Rough figures, taken from calculations and perturbed at random

c-silicon, defect pair of substitutional Sb and substitutional In (Sb_{Si}–In_{Si}) by approximate HSE06 hybrid DFT -> complex binding energy (positive if bound) for In_{Si}⁻¹ + Sb_{Si}⁺¹ → (In_{Si}–Sb_{Si})⁰ 0.67 eV
zinc-blende ZnS (space group F-43m), vacancy of Zn next to a vacancy of Zn by approximate HSE06 hybrid DFT (remark: v_Zn–v_Zn(0) can rearrange into a lower defect; v_Zn–v_Zn can rearrange into a lower defect) -> complex binding energy (positive if bound) for neutral pair from neutral constituents 0.78 eV
alpha-alumina (space group R3̄c, #167), defect pair of a missing Al atom and N substituting for O (v_{Al}–N_{O}) by approximate HSE06 hybrid DFT (remark: N_O–v_Al can rearrange into a lower defect; v_Al can rearrange into a lower defect) -> complex binding energy (positive if bound) for Fermi energy at mid-gap -1.13 eV
beta-silicon nitride (space group P6₃/m, #176), defect pair of Mg substituting for Si and C substituting for Si (Mg_{Si}–C_{Si}) by approximate HSE06 hybrid DFT -> complex binding energy (positive if bound) for C_{Si}⁰ + Mg_{Si}⁻¹ → (C_{Si}–Mg_{Si})⁻¹ 1.24 eV
bixbyite scandium oxide, Pdᵢ migration, 2+ charge state, unpaired electrons: 2 by approximate HSE06 hybrid DFT (remark: If the spin changes on the way, to 0 unpaired electrons, the barrier in r2SCAN could be as low as 1.37 eV; If the spin changes on the way, to 0 unpaired electrons, the barrier in HSE06 could be as low as 1.28 eV) -> 3D migration energy barrier Em 2.32 eV
hexagonal boron nitride, Tiᵢ migration, 2+ charge state, unpaired electrons: 2 by approximate HSE06 hybrid DFT -> migration barrier in the (0 0 1) plane 1.06 eV
Ta (space group Im-3m), Ti migration by the vacancy mechanism, bcc, on Ta's site, paired with a vacancy of Ta by approximate r2SCAN meta-GGA -> 3D migration energy barrier Em 0.57 eV
alpha-quartz silica (space group P3₂21, #154), defect pair of F substituting for O and C substituting for O (F_{O}–C_{O}) by approximate HSE06 hybrid DFT (remark: the host may rearrange around C_O–F_O(+3); C_O–F_O(+3) may not be converged; C_O–F_O(+1) has rearranged away from the named sites) -> (+1/+3) charge transition level below the CBM 6.73 eV